# Properties predicted by machine learning for known or invented materials (not calculations)

HfO<sub>2</sub>/Al<sub>3</sub>Ru interface by ML-r2SCAN meta-GGA (remark: a learned potential made the glass; this method failed a lab check) => effective work function 3.47 eV
LaSe on InAs(110) by ML-r2SCAN meta-GGA => interface energy 0.26 J/m²
CaDy<sub>2</sub>BeAl<sub>2</sub>Si<sub>2</sub>O<sub>12</sub> [I4<sub>1</sub>/acd] by ML-r2SCAN meta-GGA (remark: 4f levels left out) => predicted band gap 5.45 eV
Y<sub>3</sub>Ni<sub>4</sub>Hg [R-3m], (11-20) surface by ML-DFT (PBEsol) => work function 3.48 eV
Cu alloyed with P (T = 450 K) by ML-r2SCAN meta-GGA => free energy of segregation to grain boundaries -0.89 eV
Sr8O7(O2) [Pmma] by ML-r2SCAN meta-GGA (remark: without LO-TO splitting) => highest zone-center phonon frequency 565 cm-1
Bi2TeSe6 [Pnma] by ML-HSE06 hybrid DFT => predicted band gap 0.96 eV
Ag2ZnSiTe4 [I-42m], neutral Ag vacancy, Ag-rich by ML-r2SCAN meta-GGA => formation energy 0.06 eV